{"compound": "Pa-3 RuSe2(100) on F-43m GaAs(110)", "method": "ML-r²SCAN+rVV10 with HSE06 band edges", "ΔE_c (RuSe2 relative to GaAs) [eV]": -0.86}
{"compound": "BaMg2P2 (10-11) [P-3m1] on MoTe2 (0001) [P63/mmc]", "method": "ML-r²SCAN+rVV10 with HSE06 band edges", "ΔE_c (BaMg2P2 relative to MoTe2) [eV]": 1.18}
{"compound": "HfSiO4 (101) [I41/amd] on RbDyO2 (10-14) [R-3m]", "method": "ML-r²SCAN+rVV10 with HSE06 band edges", "remark": "4f levels left out", "ΔE_c (HfSiO4 relative to RbDyO2) [eV]": 1.51}
{"compound": "BiVO4 (010) [Pbcn] on Sc2O3 (100) [Ia-3]", "method": "ML-r²SCAN+rVV10 with HSE06 band edges", "ΔE_c (BiVO4 relative to Sc2O3) [eV]": -2.23}